Surrogate-model predictions

Task: estimate the ML-predicted HSE06 result for the (Te$_\text{Ge}$ + C$_\text{Ge}$) complex in α-Ge.
Answer: E$_{bind}$ (isolated defects minus complex) for (C$_\text{Ge}$-Te$_\text{Ge}$)$^{1+}$ formed from C$_\text{Ge}^{0}$ + Te$_\text{Ge}^{2+}$ + e⁻ 0.17 eV